{"formula": "YSc3O6", "sg": "R3", "case": "Y vacancy", "xc": "ML-r²SCAN with HSE06 band edges", "remark": "further charges may be stable", "transition level above valence band (0/-1) [eV]": 1.28}
{"formula": "monoclinic Sr2TaN3", "sg": "No. 15", "case": "point defect Ta_Sr", "xc": "ML-r²SCAN with HSE06 band edges", "remark": "further charges may be stable", "transition level above valence band (0/-1) [eV]": 3.20}